Machine-learning estimates, not calculations

| Formula | Method | Remark | Separation work [J m⁻²] |
|---|---|---|---|
| tetragonal TiGa3(001)/cubic ScB12(100) stack | estimated r2SCAN+rVV10 | - | 3.78 |
| MAX-phase V2GaC(0001)/rhombohedral RbHoS2(0001) stack | estimated r2SCAN+rVV10 | this method failed a lab check: work of separation | 0.4 |